These calculated values have been blurred a little, so none is exact

According to approximate HSE06, a complex of Ge replacing a Ga atom and a H interstitial in wurtzite GaN has an energy lowering upon pairing, Ge_Ga(+1) + H_i(-1) → Ge_Ga–H_i(0) of 0.57 eV.
According to approximate HSE06, Ge on Si's site next to interstitial H in α-quartz SiO2 has a charge-conserving binding energy for Ge_Si(0) + H_i(+1) → Ge_Si–H_i(+1) of 0.17 eV.
According to approximate HSE06, the Si vacancy adjacent to substitutional N on the C site in 4H-SiC (space group P63mc) (remark: N_C–v_Si can rearrange into a lower defect; v_Si can rearrange into a lower defect) has an association energy for N_C(+1) + v_Si(-3) → N_C–v_Si(-2) of 3.34 eV.
According to approximate HSE06, a nearest-neighbor pair of a Mg_Zr substitution and chlorine in place of one oxygen atom in monoclinic ZrO2 (space group P21/c) (remark: the host may rearrange around Cl_O–Mg_Zr(+1)) has a defect-pair binding energy for Cl_O(+1) + Mg_Zr(0) → Cl_O–Mg_Zr(+1) of 1.35 eV.